Rough figures, taken from calculations and perturbed at random

Within approximate HSE06, Zn in place of one Al atom beside a Ga atom occupying an Al site in α-Al2O3 is found to have a +1/0 ionization level above the VBM of 0.52 eV.